{"compound": "amorphous Si0.46Al0.41B0.13O0.883N0.565", "method": "ML-r2SCAN+rVV10", "remark": "a learned potential made the glass", "mass density (ρ) [g/cc]": 2.79}
{"compound": "amorphous 61Li2O–39Al2O3 (mol%)", "method": "ML-r2SCAN+rVV10", "remark": "a learned potential made the glass", "mass density (ρ) [g/cc]": 2.55}